{"compound": "CaGe/GaAs(100) metal-semiconductor junction", "method": "ML-r2SCAN with HSE06 band edges", "remark": "this method failed a lab check", "n-type barrier height [eV]": 0.3}
{"compound": "VB2 on β-Ga2O3(100)", "method": "ML-r2SCAN with HSE06 band edges", "remark": "this method failed a lab check", "n-type barrier height [eV]": 0.2}
{"compound": "ScPt3 on AlGaSb2(110)", "method": "ML-r2SCAN with HSE06 band edges", "remark": "this method failed a lab check", "n-type barrier height [eV]": 0.5}
{"compound": "NiSi/α-Ga2O3(11-20) metal-semiconductor junction", "method": "ML-r2SCAN with HSE06 band edges", "remark": "this method failed a lab check", "n-type barrier height [eV]": 0.4}